Surrogate-model predictions

{"compound": "polar orthorhombic HfO2", "system": "first-neighbour pair formed by Na at a site normally held by Hf and a single Hf vacancy", "method": "surrogate HSE06", "remark": "shallow levels aren't counted", "CBM-referenced depth of ε(-3/-5) [eV]": 3.81}